Neural-network predictions for materials that may not exist.

When KPr2Fe9 intermetallic (P-4) is calculated with ML-r2SCAN, the plasma frequency is 2.25 eV.
When Ge1 In3 (P6_3/mmc) is calculated with ML-r2SCAN, the plasma frequency is 8.27 eV.
We ran ML-r2SCAN on Y2Ga5Cl21 (P2/c) and found that its effective mass (holes) is 16.2 m0.
We ran ML-r2SCAN+rVV10 on amorphous Te47Ga29La24 oxide (remark: a learned potential made the glass) and found that its Young modulus is 56 GPa.
We ran an ML model of a dielectric-dependent hybrid+SOC on the interface of β-Al0.75Ga1.25O3 with β-Al0.75In0.5Ga0.75O3 on β-AlIn0.25Ga0.75O3(010) (remark: this method failed a lab check) and found that its valence band offset ΔE_v (positive if lower in β-Al0.75In0.5Ga0.75O3) is -0.04 eV.
When the (112) face of PtGa intermetallic (P4/mmm) is calculated with ML-r2SCAN, the work function φ is 4.65 eV.
We ran ML-r2SCAN+U and HSE06 on C3 Co17 F35 O9 Sr2 (Immm) and found that its total (electronic + ionic) dielectric constant is 7.0.
When C3 Ge3 Ti2 V4 (C2/c) is calculated with ML-r2SCAN, the formation energy per atom is -0.66 eV/atom.
When Ac3 Cr3 Cu3 Mn1 Sn3 (Pm) is calculated with ML-r2SCAN, the G-modulus is 35.4 GPa.
We ran ML-r2SCAN on amorphous Sb77Ta23 oxynitride with 12% N (remark: a learned potential made the glass) and found that its predicted electronic gap counting tail states is 2.49 eV.
When Zn3O2(CO3) (P21) is calculated with ML-r2SCAN+rVV10, the incompressibility is 116 GPa.
When O2 S1 Sb2 (R3m) is calculated with ML-HSE06, the predicted bandgap is 1.99 eV.
We ran ML-r2SCAN on the (11-20) surface of Li5YPb3 (P3m1) and found that its surface energy per unit area is 0.67 J/m^2.
We ran ML-r2SCAN+rVV10 on monolayer phosphorene on VN(100) and found that its unrelaxed W_sep is 0.83 J/m^2.
We ran ML-HSE06 on Br1 Ce2 F3 H2 (P3m1) and found that its predicted bandgap is 4.05 eV.
We ran ML-HSE06+SOC on the interface of GaP0.75Sb0.25 with In0.25Al0.6875Ga0.0625As on In0.0625Al0.9375As(001) (remark: this method failed a lab check) and found that its valence band offset ΔE_v (positive if lower in In0.25Al0.6875Ga0.0625As) is 0.43 eV.